According to ML-DFT (r2SCAN), Pd alloyed with Ba (T = 800 K) has a free energy of segregation to grain boundaries of -1.39 eV.
At the ML-DFT (r2SCAN) level, Ag alloyed with Na (T = 600 K) shows a free energy of segregation to grain boundaries of -0.25 eV.
According to ML-DFT (r2SCAN), Cu alloyed with Sb (T = 700 K) has a free energy of segregation to grain boundaries of -0.72 eV.
According to ML-DFT (r2SCAN), Ni alloyed with Sr (T = 600 K) has a free energy of segregation to grain boundaries of -2.19 eV.
At the ML-DFT (r2SCAN) level, Au alloyed with Ba (T = 900 K) shows a free energy of segregation to grain boundaries of -1.57 eV.
According to ML-DFT (r2SCAN), Au alloyed with Al (T = 600 K) has a free energy of segregation to grain boundaries of -0.29 eV.
At the ML-DFT (r2SCAN) level, Au alloyed with Pt (T = 550 K) shows a free energy of segregation to grain boundaries of -0.06 eV.
According to ML-DFT (r2SCAN), Cu alloyed with Re (T = 900 K) has a free energy of segregation to grain boundaries of -0.26 eV.